Calculated results with some random noise added

approximate HSE06 run on bixbyite In2O3, silicon-vacancy pair (SiIn–VIn) (remark: the host may rearrange around Si_In–v_In(+1)) finished: transition level (2−/1+) above Ev = 1.55 eV
approximate HSE06 run on monoclinic HfO2 (P2_1/c), barium-carbon pair (BaHf–CO) (remark: the host may rearrange around Ba_Hf–C_O(+6); Ba_Hf–C_O(+6) may not be converged; the host may rearrange around Ba_Hf–C_O(+4); Ba_Hf–C_O(+4) may not be converged) finished: transition level (4+/6+) above Ev = 0.53 eV
approximate HSE06 run on HfZrO4 (Pc), vacancy of Hf next to interstitial H, an ordered alloy finished: transition level (3−/1−) above Ev = 1.59 eV